Estimates for ideal, clean interfaces

compound; functional; remark; work of separation (WoS) [J/m^2]
Fm-3m MgO(100) on Fm-3m CdO(100); ML-estimated r2SCAN+rVV10; -; 0.81
Fm-3m HfC(100) on R-3 Y6WO12(11-20); ML-estimated r2SCAN+rVV10; this method failed a lab check: work of separation; 1.04
Im-3m K(110) on I41md TaAs(103); ML-estimated r2SCAN+rVV10; -; 1.02
I4/mcm Hf2Ge(211) on Fm-3m Ir(110); ML-estimated r2SCAN+rVV10; -; 5.05
film of TiGa₃(112) on Bi₂Ir₂O₇(100); ML-estimated r2SCAN+rVV10; -; 2.78
film of SrNb₂O₆(010) on LaFeO₃(100); ML-estimated r2SCAN+rVV10; -; 1.8
film of TbHg(100) on Ni₃Ge(111); ML-estimated r2SCAN+rVV10; -; 3.25
film of TiSi₂(010) [Cmcm] on NbGa₃(112); ML-estimated r2SCAN+rVV10; -; 3.03
P4/mmm MnPd(110) on P21/m HfSe3(001); ML-estimated r2SCAN+rVV10; this method failed a lab check: work of separation; 1.35
film of CdZnTe₂(100) [zincblende (110)] on YScO₃(100); ML-estimated r2SCAN+rVV10; -; 0.53
film of GaTe(20-1) on La₂O₂Se(01-11); ML-estimated r2SCAN+rVV10; -; 0.32
film of NbAs(001) on TlErS₂(0001); ML-estimated r2SCAN+rVV10; this method failed a lab check: work of separation; 1.27
film of ZrW₂(110) on Al(111); ML-estimated r2SCAN+rVV10; -; 4.26
film of RuB₂(100) on ZrTe₂(0001); ML-estimated r2SCAN+rVV10; -; 0.86
film of PdTe(10-10) on Cr₂AlC(10-10); ML-estimated r2SCAN+rVV10; -; 1.36
film of LaGa₂(10-11) on SrMg₂As₂(0001); ML-estimated r2SCAN+rVV10; this method failed a lab check: work of separation; 1.13
film of TiSe(10-10) on Re(10-10); ML-estimated r2SCAN+rVV10; -; 3.12
P-3m1 MgI2(0001) on I4/mmm Sr4P2O(101); ML-estimated r2SCAN+rVV10; -; 0.33
film of Al(100) on LaRu₂(100); ML-estimated r2SCAN+rVV10; -; 3.59
film of Mo(110) on HfSi(110); ML-estimated r2SCAN+rVV10; -; 4.02
film of FeNi(101) on AgInO₂(01-12); ML-estimated r2SCAN+rVV10; this method failed a lab check: work of separation; 2.05
film of ZrTe(11-20) on hexagonal Co(0001); ML-estimated r2SCAN+rVV10; -; 2.58
P63mc Ru7B3(11-20) on F-43m ScPdSb(110); ML-estimated r2SCAN+rVV10; this method failed a lab check: work of separation; 3.56
Fm-3m Co(111) on C2/m TaSb2(10-1); ML-estimated r2SCAN+rVV10; -; 2.01
film of Ti₃Al(0001) on YOF(0001); ML-estimated r2SCAN+rVV10; this method failed a lab check: work of separation; 0.85
film of GaS(0001) on Y₂Ge₂O₇(100); ML-estimated r2SCAN+rVV10; -; 0.3
film of Sr₂Nb₅O₉(001) on Li₂AgSb(100); ML-estimated r2SCAN+rVV10; this method failed a lab check: work of separation; 1.37
film of LaB₆(111) on Rh₂P(111); ML-estimated r2SCAN+rVV10; -; 2.06
film of RbN₃(101) on BaCu₂Se₂(001); ML-estimated r2SCAN+rVV10; -; 0.68
film of YCo₅(10-10) on CuS(0001); ML-estimated r2SCAN+rVV10; -; 3.58
P63/mmc LaSeF(0001) on I41/amd ThSiO4(100); ML-estimated r2SCAN+rVV10; -; 1.03
film of MgAg(100) on Al(111); ML-estimated r2SCAN+rVV10; -; 2.02